Task: estimate the ML-HSE06+SOC result for the Mg$_{0.6875}$Zn$_{0.3125}$S/GaAs$_{0.5}$P$_{0.375}$Sb$_{0.125}$ heterojunction on Ge(110) (remark: this method failed a lab check).
Answer: E$_c$(GaAs$_{0.5}$P$_{0.375}$Sb$_{0.125}$) - E$_c$(Zn$_{0.3125}$Mg$_{0.6875}$S) -0.18 eV

Task: estimate the ML-HSE06+SOC result for In0.3125Al0.4375Ga0.25N/Al0.5Ga0.5N on GaN(0001) (remark: this method failed a lab check).
Answer: E$_c$(Al$_{0.5}$Ga$_{0.5}$N) - E$_c$(In$_{0.3125}$Al$_{0.4375}$Ga$_{0.25}$N) 1.01 eV

Task: estimate the ML-HSE06+SOC result for the GaSb$_{0.4375}$As$_{0.5625}$/Mg$_{0.9375}$Zn$_{0.0625}$Se heterojunction on GaAs(001) (remark: this method failed a lab check).
Answer: E$_c$(Zn$_{0.0625}$Mg$_{0.9375}$Se) - E$_c$(GaAs$_{0.5625}$Sb$_{0.4375}$) 0.19 eV

Task: estimate the ML-HSE06+SOC result for the ZnTe$_{0.3125}$S$_{0.6875}$/Al$_{0.4375}$Ga$_{0.5625}$As$_{0.8125}$Sb$_{0.1875}$ heterojunction on GaAs(001) (remark: this method failed a lab check).
Answer: E$_c$(Al$_{0.4375}$Ga$_{0.5625}$As$_{0.8125}$Sb$_{0.1875}$) - E$_c$(ZnS$_{0.6875}$Te$_{0.3125}$) 0.24 eV

Task: estimate the ML-HSE06+SOC result for GaSb/AlP0.0625Sb0.9375 on In0.0625Al0.9375Sb(001) (remark: this method failed a lab check).
Answer: E$_c$(AlP$_{0.0625}$Sb$_{0.9375}$) - E$_c$(GaSb) 0.49 eV

Task: estimate the ML-HSE06+SOC result for the In$_{0.625}$Al$_{0.125}$Ga$_{0.25}$As$_{0.125}$P$_{0.875}$/AlSb$_{0.5}$As$_{0.5}$ heterojunction on In$_{0.875}$Al$_{0.125}$As(001) (remark: this method failed a lab check).
Answer: E$_c$(AlAs$_{0.5}$Sb$_{0.5}$) - E$_c$(In$_{0.625}$Al$_{0.125}$Ga$_{0.25}$As$_{0.125}$P$_{0.875}$) 0.51 eV

Task: estimate the ML-HSE06+SOC result for In0.1875Al0.8125As/Al0.875Ga0.125As on GaAs(001) (remark: this method failed a lab check).
Answer: E$_c$(Al$_{0.875}$Ga$_{0.125}$As) - E$_c$(In$_{0.1875}$Al$_{0.8125}$As) 0.01 eV

Q: What does ML-HSE06+SOC give for Si0.4375Ge0.5625/Ge0.90625Sn0.09375 on GaAs(001) (remark: this method failed a lab check)?
A: The E$_c$(Ge$_{0.90625}$Sn$_{0.09375}$) - E$_c$(Si$_{0.4375}$Ge$_{0.5625}$) is 0.14 eV.

Task: estimate the ML-HSE06+SOC result for the Ga$_{0.75}$Al$_{0.25}$Sb/In$_{0.5}$Al$_{0.25}$Ga$_{0.25}$As heterojunction on InAs(110) (remark: this method failed a lab check).
Answer: E$_c$(In$_{0.5}$Al$_{0.25}$Ga$_{0.25}$As) - E$_c$(Al$_{0.25}$Ga$_{0.75}$Sb) -0.96 eV

Q: What does ML-HSE06+SOC give for the Mg$_{0.5625}$Hg$_{0.4375}$Se/MgSe heterojunction on InP(110) (remark: this method failed a lab check)?
A: The E$_c$(MgSe) - E$_c$(Hg$_{0.4375}$Mg$_{0.5625}$Se) is 1.21 eV.

Task: estimate the ML-HSE06+SOC result for the AlSb$_{0.4375}$As$_{0.5625}$/ZnTe$_{0.0625}$Se$_{0.9375}$ heterojunction on Si$_{0.1875}$Ge$_{0.8125}$(001) (remark: this method failed a lab check).
Answer: E$_c$(ZnSe$_{0.9375}$Te$_{0.0625}$) - E$_c$(AlAs$_{0.5625}$Sb$_{0.4375}$) -0.09 eV

Task: estimate the ML-HSE06+SOC result for the In$_{0.75}$Al$_{0.25}$As$_{0.3125}$P$_{0.125}$Sb$_{0.5625}$/CdTe$_{0.3125}$Se$_{0.6875}$ heterojunction on CdS$_{0.75}$Te$_{0.25}$(001) (remark: this method failed a lab check).
Answer: E$_c$(CdSe$_{0.6875}$Te$_{0.3125}$) - E$_c$(In$_{0.75}$Al$_{0.25}$As$_{0.3125}$P$_{0.125}$Sb$_{0.5625}$) -0.35 eV

Task: estimate the ML-HSE06+SOC result for the Al$_{0.75}$In$_{0.25}$P/In$_{0.8125}$Al$_{0.0625}$Ga$_{0.125}$As heterojunction on GaAs(110) (remark: this method failed a lab check).
Answer: E$_c$(In$_{0.8125}$Al$_{0.0625}$Ga$_{0.125}$As) - E$_c$(In$_{0.25}$Al$_{0.75}$P) -0.46 eV

Task: estimate the ML-HSE06+SOC result for the In$_{0.3125}$Ga$_{0.6875}$As$_{0.1875}$Sb$_{0.8125}$/AlSb heterojunction on AlSb(001) (remark: this method failed a lab check).
Answer: E$_c$(AlSb) - E$_c$(In$_{0.3125}$Ga$_{0.6875}$As$_{0.1875}$Sb$_{0.8125}$) 0.87 eV

Q: What does ML-HSE06+SOC give for the Al$_{0.25}$Ga$_{0.75}$As$_{0.4375}$P$_{0.5625}$/GaSb$_{0.1875}$As$_{0.8125}$ heterojunction on GaAs(001) (remark: this method failed a lab check)?
A: The E$_c$(GaAs$_{0.8125}$Sb$_{0.1875}$) - E$_c$(Al$_{0.25}$Ga$_{0.75}$As$_{0.4375}$P$_{0.5625}$) is -0.20 eV.

Task: estimate the ML-HSE06+SOC result for the Cd$_{0.125}$Zn$_{0.875}$Se/AlSb$_{0.4375}$P$_{0.5625}$ heterojunction on GaAs(110) (remark: this method failed a lab check).
Answer: E$_c$(AlP$_{0.5625}$Sb$_{0.4375}$) - E$_c$(Zn$_{0.875}$Cd$_{0.125}$Se) -0.01 eV

Q: What does ML-HSE06+SOC give for the Cd$_{0.5625}$Zn$_{0.4375}$Se/Ge heterojunction on InP(001) (remark: this method failed a lab check)?
A: The E$_c$(Ge) - E$_c$(Zn$_{0.4375}$Cd$_{0.5625}$Se) is -0.04 eV.

Task: estimate the ML-HSE06+SOC result for Zn0.375Mg0.625Se0.625Te0.375/CdSe on InAs(001) (remark: this method failed a lab check).
Answer: E$_c$(CdSe) - E$_c$(Zn$_{0.375}$Mg$_{0.625}$Se$_{0.625}$Te$_{0.375}$) -1.11 eV

Q: What does ML-HSE06+SOC give for Al0.375Ga0.625As/In0.4375Ga0.5625As on GaSb(001) (remark: this method failed a lab check)?
A: The E$_c$(In$_{0.4375}$Ga$_{0.5625}$As) - E$_c$(Al$_{0.375}$Ga$_{0.625}$As) is -0.43 eV.

Q: What does ML-HSE06+SOC give for In0.5625Ga0.4375As0.9375P0.0625/GaAs0.4375Sb0.5625 on In0.3125Al0.6875As(001) (remark: this method failed a lab check)?
A: The E$_c$(GaAs$_{0.4375}$Sb$_{0.5625}$) - E$_c$(In$_{0.5625}$Ga$_{0.4375}$As$_{0.9375}$P$_{0.0625}$) is 0.55 eV.

Q: What does ML-HSE06+SOC give for Al0.3125Ga0.6875As/O on GaAs(001) (remark: this method failed a lab check)?
A: The E$_c$(O) - E$_c$(Al$_{0.3125}$Ga$_{0.6875}$As) is -0.18 eV.

Q: What does ML-HSE06+SOC give for Al0.375Ga0.625As/In0.4375Ga0.5625P on In0.875Al0.125As(001) (remark: this method failed a lab check)?
A: The E$_c$(In$_{0.4375}$Ga$_{0.5625}$P) - E$_c$(Al$_{0.375}$Ga$_{0.625}$As) is -0.02 eV.

Task: estimate the ML-HSE06+SOC result for the InSb$_{0.125}$As$_{0.875}$/Ga$_{0.8125}$Al$_{0.1875}$Sb heterojunction on GaSb(001) (remark: this method failed a lab check).
Answer: E$_c$(Al$_{0.1875}$Ga$_{0.8125}$Sb) - E$_c$(InAs$_{0.875}$Sb$_{0.125}$) 1.02 eV

Task: estimate the ML-HSE06+SOC result for GaN/In0.1875Al0.375Ga0.4375N on AlN(0001) (remark: this method failed a lab check).
Answer: E$_c$(In$_{0.1875}$Al$_{0.375}$Ga$_{0.4375}$N) - E$_c$(GaN) -0.19 eV